* AuCu/AlGaN2(000-1) stack: ML-r2SCAN with HSE06 band edges (remark: this method failed a lab check) φBn 3.12 eV
* SnFe2 (Cmcm), (001) face: ML-DFT-r2SCAN E_vac − EF 4.46 eV
* NiCa2LiN2 (P4_2/mnm), Ca monovacancy (V_{Ca}), growth conditions most conducive to defect formation: ML-r2SCAN with HSE06 band edges (remark: further charges may be stable) defect formation energy at mid-gap 2.63 eV
* Mg2CuPd6 (P4_2/mnm): ML-DFT-r2SCAN incompressibility 147 GPa
* Ca2NiIn3 (Pmm2), (001) surface: ML-r2SCAN+rVV10 specific surface energy 0.92 J/m^2
* Co7Rh (Fm-3m), pair of Co_Rh and Rh_Co antisite defects, charge: 0: ML-DFT-r2SCAN ΔE for site exchange of a nearby atom pair -0.12 eV
* Pt11Ni5Sb2 (P4/mmm), (115) face: ML-DFT-r2SCAN E_vac − EF 5.07 eV
* B2SiO5 (Cmcm), Pt replacing B (Pt_{B}): ML-r2SCAN with HSE06 band edges (remark: further charges may be stable) (+/0) charge transition level above the VBM 2.75 eV